Estimated by a model fitted to DFT

According to surrogate HSE06, the O interstitial adjacent to Sc substituting for La in A-La2O3 has a binding energy associated with Sc_La(0) + O_i(+2) → Sc_La–O_i(+2) of 0.45 eV. At the ML-HSE06 level, the nearest-neighbour pair of Zr on the Al sublattice and substitutional Li on the Al site in α-Al2O3 shows a fixed-charge binding energy (q = 0) of 0.95 eV. At the estimated HSE06 level, substitutional Si on the Ga site next to one Cr atom in an interstitial position in beta-Ga2O3 shows a stabilization energy of the pair in Si_Ga(+1) + Cr_i(+1) → Si_Ga–Cr_i(+2) of -0.44 eV. According to estimated HSE06, substitutional sulfur on the oxygen sublattice paired with interstitial fluorine in bixbyite In2O3 has an energy lowering upon pairing, S_O(0) + F_i(-1) → S_O–F_i(-1) of 0.26 eV. According to ML-predicted HSE06, the Sr_Al-Sr_Al pair in zinc-blende AlAs [F-43m] has a binding energy when E_F lies at the valence band's top of 0.28 eV. At the estimated HSE06 level, one Li atom in an interstitial position with Li occupying one Ga site as its nearest neighbour in zinc-blende GaP shows a binding energy (positive if they attract) (Li_Ga(-2) + Li_i(+1) → Li_Ga–Li_i(-1)) of 1.19 eV. According to estimated HSE06, the Li_i defect with a single C vacancy as its nearest neighbour in 4H-SiC has a complex binding energy for total charge +2 of 0.8 eV. At the ML-HSE06 level, the Y_Si-F_i complex in α-quartz SiO2 [P3221] shows a binding energy (positive if they attract) (Fermi level at mid-gap) of -0.19 eV.